| Formula | Space group | Case | Method | Remark | Result |
|---|---|---|---|---|---|
| ScPO4 | I41/amd | interstitial Mn | an ML model of the study of a defect (r2SCAN, against HSE06's band edges, with one trapped carrier's self-interaction removed) | further charges may be stable | defect's formation energy in mid-gap, under the growth that favours it 2.63 eV |
| CdSbS2Cl | No. 62 | polonium replacing chlorine, defect formation energy minimized over growth conditions | ML-r2SCAN with HSE06 band edges | further charges may be stable | formation energy with Fermi level in mid gap 0.92 eV |
| polar orthorhombic hafnium oxide | No. 29 | aluminum replacing hafnium, defect formation energy minimized over growth conditions | ML-r2SCAN with HSE06 band edges | further charges may be stable | formation energy with Fermi level in mid gap 0.87 eV |
| blödite-type Na2Cd(SO4)2·4H2O | - | boron replacing hydrogen, defect formation energy minimized over growth conditions | ML-r2SCAN with HSE06 band edges | further charges may be stable | formation energy with Fermi level in mid gap 2.33 eV |
| Cd2In3Ag3Te4S4 | No. 148 | oxygen replacing tellurium, defect formation energy minimized over growth conditions | ML-r2SCAN+rVV10 with HSE06 band edges | further charges may be stable | formation energy with Fermi level in mid gap 1.52 eV |
| Cu2MgSnTe4 | I-42m | interstitial H, in the growth that favours it most | ML-r2SCAN+rVV10 with HSE06 band edges | further charges may be stable | formation energy with Fermi level in mid gap 1.74 eV |
| AgP15 | P-1 | Se on P's site, in the growth that favours it most | ML-r2SCAN+rVV10 with HSE06 band edges | further charges may be stable | formation energy with Fermi level in mid gap 0.66 eV |
| SrGeTeO6 | No. 149 | vacant strontium site, defect formation energy minimized over growth conditions | ML-r2SCAN with HSE06 band edges | further charges may be stable | formation energy with Fermi level in mid gap 3.64 eV |